chalcopyrite ZnSnSb2; ML-r2SCAN+rVV10; lattice contribution to the thermal conductivity at 300 K (directional average, single isotope per element, r2SCAN + BTE): 13.0 W/mK
amorphous As24Sb18Si12Te40Ge6; an ML model of a learned potential; density: 5.15 g/cc
MgP2 [Pna21, no. 33]; ML-DD-r2SCANH; predicted bandgap: 2.44 eV
Li3CaCd3ScF14 [R-3m]; ML-r²SCAN (remark: without LO-TO splitting); ω_max(Γ): 552 cm^-1
KLiNpBr6 [P-31c, no. 163], K on the Li site; ML-r2SCAN+rVV10 with HSE06 band edges (remark: further charges may be stable); (1+/0) defect level above the top of the valence band: 0.57 eV
interface between Al(111) and TiAl-terminated Ti3AlC(001); ML-r2SCAN+rVV10 (remark: this method failed a lab check); work of interfacial separation per unit area: 2.47 J/m²
CrO3 [Pna21, no. 33], native O interstitial; ML-r2SCAN with HSE06 band edges (remark: further charges may be stable); (1+/0) defect level above the top of the valence band: 1.73 eV
interface between crystalline TiZrC2 and a-HfO2, interfacial oxygen 2 nm⁻²; ML-r²SCAN (remark: a learned potential made the glass; this method failed a lab check); effective gate work function φ_m,eff: 3.49 eV
trigonal SiO2(01-11)/SiC(100) (F-43m) junction; ML-r2SCAN+rVV10 (remark: this method failed a lab check); interface separation energy: 3.15 J/m²
ScZnPO [R-3m], (10-11) surface, from the bulk band edges; ML-HSE; ionization potential: 3.92 eV
Ga2Ge2Te(118) surface [I41/amd, no. 141]; ML-r2SCAN+rVV10; specific surface energy: 0.84 J/m²
CoNi3Cu [R3m, no. 160], neutral vacant Co site, cobalt-rich environment; ML-r²SCAN; formation energy: 1.51 eV